{"formula": "Zr3Sn3HgSe12O3", "sg": "C2/c, #15", "xc": "ML-r2SCAN+rVV10", "elastic constant C13 [GPa]": 17}
{"formula": "Ba2Sr8In", "sg": "C2/m, #12", "xc": "ML-r2SCAN meta-GGA", "rms band velocity at the Fermi level [×10⁵ m/s]": 2.23}
{"formula": "Al5GaW3C6", "sg": "C2/m, #12", "xc": "ML-r2SCAN meta-GGA", "modulus of hydrostatic compression [GPa]": 190}
{"formula": "Zn3In2Sn3O12", "sg": "Ia-3d", "xc": "ML-r2SCAN shifted to the HSE06 gap", "refractive index in the long-wavelength limit": 1.94}